Estimated by a model fitted to DFT

According to ML-r²SCAN+rVV10, a film of CsCuO(010) [Cmcm] on K2Te(111) [Fm-3m] has a work of separation per unit area of 0.39 J/m².

According to ML-r²SCAN+rVV10, P-3m1 Ag2F(10-10) on Im-3m Mo(100) has a work of separation per unit area of 3.02 J/m².